crystal  theory  interfacial energy σ [J/m2]
HfPd3/AlP(110) Schottky junction  ML-r²SCAN  1.17